Estimates, from a fitted model

Correction: the ML-estimated static permittivity of Mn0.7Co0.3Sb2O4 is 11.0.
We study Ti0.25Zr0.25Hf0.25Sn0.165Ge0.085O2, whose ML-estimated static dielectric constant is 25.1.
Update: K2ReNCl6 ML-estimated static dielectric constant ε(0) is 8.4.